compound	theory	remark	separation work [J m⁻²]
cubic Li (111)/cubic ScAl3 (100) interface, fit 4	ML-r²SCAN+rVV10	this method failed a lab check	1.8
cubic K2Te (110)/cubic SrO (100) interface	ML-r²SCAN+rVV10	this method failed a lab check	0.3
cubic BaSnO3 (110)/tetragonal AlGaAs2 (112) [zincblende (110)] interface	ML-r²SCAN+rVV10	this method failed a lab check	1.8
hexagonal ZrB2 (10-11)/cubic Ir2P (100) interface	ML-r²SCAN+rVV10	this method failed a lab check	5.2